Machine-learning estimates, not calculations

{"compound": "titanium aluminide (110) (P4/mmm) grown on Co₂MnSi(110) (Fm3̄m)", "method": "ML-estimated r2SCAN+rVV10", "work of separation [J/m²]": 3.85}
{"compound": "copper(111) (Fm3̄m) grown on gallium germanium telluride (0001) (R3̄m)", "method": "ML-estimated r2SCAN+rVV10", "remark": "this method failed a lab check: work of separation", "work of separation [J/m²]": 0.68}
{"compound": "Cccm SrGa2Te4(110) on P-6m2 InSe(0001)", "method": "ML-estimated r2SCAN+rVV10", "work of separation [J/m²]": 0.17}
{"compound": "MgAu(110) (Pm3̄m) grown on antimony trisulfide (100) (Pnma)", "method": "ML-estimated r2SCAN+rVV10", "remark": "this method failed a lab check: work of separation", "work of separation [J/m²]": 0.68}
{"compound": "Im-3m Fe(100) on I4/mmm Pt2Si(100)", "method": "ML-estimated r2SCAN+rVV10", "work of separation [J/m²]": 3.7}
{"compound": "R-3m As(0001) on R-3m Bi2Te2S(0001)", "method": "ML-estimated r2SCAN+rVV10", "remark": "this method failed a lab check: work of separation", "work of separation [J/m²]": 0.28}
{"compound": "F-43m AlP(110) on P4/nmm NdSF(001)", "method": "ML-estimated r2SCAN+rVV10", "work of separation [J/m²]": 0.66}
{"compound": "tantalum carbide (100) (Fm3̄m) grown on zirconium tritelluride (001) (P2₁/m)", "method": "ML-estimated r2SCAN+rVV10", "work of separation [J/m²]": 0.84}